Surrogate-model predictions

4H-SiC, +1 state of Cl(C) diffusing via V(C) / estimated r2SCAN / activation energy for migration 3.92 eV